Within ML-r²SCAN+U, Rb4Nb3Fe2SnO14 (Cm) is found to have an IR intensity summed over all modes of 26898 km/mol. Ag2 Ge1 S3 Se1 Zn1 (#8) was studied in ML-DFT (r2SCAN), where its IR intensity summed over all modes equals 1859 km/mol. Within ML-r²SCAN+U and HSE06, Mg2W3O8 (P63mc) is found to have an IR intensity summed over all modes of 9588 km/mol. Within ML-DFT (r2SCAN), As1 Cs1 H2 O4 (#16) is found to have an IR intensity summed over all modes of 8789 km/mol.